Learned estimates of DFT results for materials that may not exist.

ML-r²SCAN run on rhombohedral InNaO2 (R-3m) finished: electron band mass = 0.30 m_e